Compound & Space group & System & Method & Remark & Result \\
\hline
InAsSe & P-1, triclinic & temperature: 300 & ML-r2SCAN+rVV10 & - & mean lattice thermal conductivity with one isotope of each element at 300 K by the Boltzmann equation in r2SCAN 2.7 W/(m K) \\
amorphous SiO2/HfO2 with a mixed-oxide dipole layer (75% La, 25% Ti) & - & - & ML-DFT (r2SCAN) & a learned potential made the glass; this method failed a lab check; the HfO2 is largely crystalline & threshold shift -0.50 V \\
Tl6CoSe4 & P63mc, hexagonal & at 300 K & ML-DFT (r2SCAN) & - & isotopically pure lattice thermal conductivity 0.3 W/(m K) \\
rhombohedral CaPtF6 (01-12)/tetragonal SnO (001) interface & - & - & ML-r2SCAN+rVV10 & this method failed a lab check & work of separation 0.5 J/m² \\
amorphous Sb23As77 & - & - & an ML model of a learned potential & - & density 5.1 g/cm³ \\
NaTaO3/LaScO3 on KTaO3(001) & - & - & an ML model of a dielectric-dependent hybrid + spin-orbit coupling & this method failed a lab check & electron barrier from the first layer into the second 2.3 eV \\
AlAsSe(100) & C2/m, monoclinic & - & an ML model of the study of adsorption in HSE06 (starting from r2SCAN+rVV10's structures) & - & adsorption energy of O by HSE06 1.5 eV \\
SrMg3GeN4 & I41/a, tetragonal & Cr dopant on a Ge site, in the growth that favours it most & ML-r2SCAN with HSE06 band edges & further charges may be stable & formation energy with Fermi level in mid gap 0.3 eV \\
La3InO6 & Cmc21 & Al on La's site, in the growth that favours it most & ML-r2SCAN with HSE06 band edges & further charges may be stable & formation energy with Fermi level in mid gap 2.2 eV \\
ThV2O7 & Pc, monoclinic & - & ML-DFT (r2SCAN) & - & electronic permittivity 3.9 \\
Mg2ScNb2VN6 & P3m1, trigonal & - & ML-DFT (PBEsol) & - & bulk modulus 243 GPa \\
BaLi2SnSe3S & P1 & - & ML-r2SCAN and r2SCAN+rVV10 & - & electronic permittivity 5.0 \\
amorphous Al41B37Nb13Si9 oxide & - & - & ML-DFT (r2SCAN) & a learned potential made the glass & static dielectric constant 6.9 \\
Na (110) on BaO (110) (rock salt structure) & - & - & ML-r2SCAN+rVV10 & this method failed a lab check & work of separation 0.7 J/m² \\
glassy In–Ge–As–Te (17 at.% In, 21 at.% Ge, 12 at.% As and 50 at.% Te) & - & - & ML-r2SCAN+rVV10 & a learned potential made the glass & formation energy -0.1 eV/atom \\
Sr2(OH)2IBr & P3m1, trigonal & - & ML-hybrid DFT (HSE06) & - & estimated band gap 4.6 eV \\
CaRhIrGa2 & P3m1 & - & ML-DFT (r2SCAN) & - & phonon-limited resistivity at 300 K 24 μΩ cm \\
C12H13ClN2O & Pmn21, orthorhombic & - & ML-r2SCAN+rVV10 & - & hole mass 7 m_e \\
glassy Ti–Ge–Se (6 at.% Ti, 16 at.% Ge and 78 at.% Se) & - & - & ML-r2SCAN+rVV10 & a learned potential made the glass & formation energy -0.2 eV/atom \\
Cd3Ni/a-SiO2 & - & - & ML-DFT (r2SCAN) & a learned potential made the glass & unrelaxed work of separation 0.1 J/m² \\
As2TiSi3 & Imma & - & ML-DFT (r2SCAN) & - & formation energy -0.3 eV per atom \\
Ta2SiB2 & Pmmn, orthorhombic & - & ML-DFT (r2SCAN) & without LO-TO splitting & highest zone-center phonon 713 cm⁻¹ \\
NiTh4N4 & I4/mmm & (301) surface & ML-r2SCAN+rVV10 & - & work function 2.4 eV \\
2L-VSe2Br2 (SG 12) & - & - & ML-r2SCAN+rVV10 & this method failed a lab check & work of separation 0.23 J/m² \\
2L-Mg(OH)2 & - & - & ML-r2SCAN+rVV10 & this method failed a lab check & work of separation 0.55 J/m² \\
melt-quenched amorphous Co–W–Mo (63 at.% Co, 24 at.% W and 13 at.% Mo) & - & - & ML-DFT (r2SCAN) & a learned potential made the glass; the modulus is about 15% above a fully relaxed glass's & Young's modulus 186 GPa \\
Sc2Pd8Au & C2/m, monoclinic & - & ML-PBEsol + spin-orbit coupling & - & phonon-limited resistivity at 300 K 15 μΩ cm \\
Tm3Cu4As4Hf3 & I4/mmm, tetragonal & - & ML-DFT (r2SCAN) & - & bulk modulus 119 GPa \\
Y2ThRu6(10-1) & C2/c, monoclinic & - & ML-DFT (r2SCAN) & - & surface energy 1.9 J/m² \\
K4Sr4OCl10 & C2/c, monoclinic & - & ML-r2SCAN+U & - & formation energy -2.6 eV per atom \\
Ba16Na2Ag2Sb11 & I-4, tetragonal & - & ML-DFT (r2SCAN) & - & bulk modulus 27 GPa \\
ordered Ba0.5Sr0.5H2(100) & P-1, triclinic & - & ML-DFT (r2SCAN) & - & ionization energy 4.8 eV \\